Mg31AuC48 [Cm]; ML-r²SCAN; K_0 116 GPa
rhombohedral Ir9Mn3Ru4 [R-3m, #166]; ML-r²SCAN; K_0 293 GPa
stannite Ag2CdS4Sn; ML-r2SCAN+rVV10; K_0 60 GPa
monoclinic Ge7O32Sc8Ti3 [C2/m, #12]; ML-r²SCAN; K_0 192 GPa